Learned estimates of DFT results for real and hypothetical materials (not first-principles results)

## amorphous In₂₆.₄Sn₈.₃Ge₃O₆₂.₃
ML-r²SCAN+rVV10 results
remark: a learned potential made the glass
density: 6.65 g/cm³

## orthorhombic NiAcGe₂ [#63]
ML-DFT-r2SCAN results
phonon-limited resistivity at 300 K: 27.3 μΩ cm

## Sc2Pd3 [Cmcm], (130) surface
ML-DFT-r2SCAN results
work function: 3.73 eV

## monoclinic AlSrP₂ [#12]
ML-DFT-r2SCAN results
predicted band gap: 0.73 eV

## cubic strontium molybdate(IV) (SrMoO₃) [#221], (2 1 0) slab
ML-r²SCAN+rVV10 results
work function: 2.87 eV

## rhombohedral In₄Sc₄Te₃Se₉ [#160]
ML-DFT-HSE06 results
predicted band gap: 1.04 eV

## tetragonal W₃Ba₄TeO₁₆ [#81], temp. 300 K
ML-DFT-r2SCAN results
isotopically pure lattice thermal conductivity: 1.29 W/(m K)

## trigonal Ti₄Y₃KSb₂Te₂O₂₄ [#147]
ML-DFT-r2SCAN results
bulk modulus: 87 GPa